Values estimated by a neural network for real and hypothetical materials (not simulated directly)

According to ML-r2SCAN+rVV10, P-3m1 Ta2C(10-10) on Fm-3m HoN(100) (remark: this method failed a lab check) has a work of interfacial separation of 2.81 J/m².
At the ML-r2SCAN+rVV10 level, tetragonal InGaAs2(100) [zincblende (110)] on monoclinic AlGa3N4(010) [wurtzite (11-20)] (remark: this method failed a lab check) shows a work of interfacial separation of 1.05 J/m².
At the ML-r2SCAN+rVV10 level, hexagonal NbSe2(0001) on cubic HoHg(100), lattice match 3 (remark: this method failed a lab check) shows a work of interfacial separation of 3.05 J/m².
At the ML-r2SCAN+rVV10 level, hexagonal Os(10-11) on cubic SrTiO3(100) (remark: this method failed a lab check) shows a work of interfacial separation of 2.33 J/m².
According to ML-r2SCAN+rVV10, trigonal MgAl2C2(0001) on triclinic HfZrO4(110) [baddeleyite (110)] (remark: this method failed a lab check) has a work of interfacial separation of 1.60 J/m².
According to ML-r2SCAN+rVV10, cubic YMg(100) on cubic Si(110) (remark: this method failed a lab check) has a work of interfacial separation of 3.02 J/m².
At the ML-r2SCAN+rVV10 level, tetragonal Mg2NF(101) on trigonal Se(10-10) (remark: this method failed a lab check) shows a work of interfacial separation of 0.60 J/m².
According to ML-r2SCAN+rVV10, cubic ThN(111) on cubic GaSb(100) (remark: this method failed a lab check) has a work of interfacial separation of 2.44 J/m².